ML estimates for possibly hypothetical materials

- melt-quenched amorphous Sb$_{25}$Te$_{18}$Ga$_7$S$_{50}$: an ML model of a learned potential mass density 4.40 g/cm3
- melt-quenched amorphous 76SiO$_2$-24SrO (mol%): an ML model of a learned potential mass density 2.80 g/cm3